| formula | symmetry | functional | shear modulus G [GPa] |
|---|---|---|---|
| Sc2NbMn20B6 | Fm-3m | ML-r²SCAN | 100 |
| YSbO3 | Pnma | ML-r²SCAN+U | 54 |